Surrogate-model predictions

{"formula": "A15 Nb3Te(111)/cubic TiW(111) [bcc (111)] stack", "xc": "ML-estimated r²SCAN+rVV10", "separation work [J/m2]": 4.94}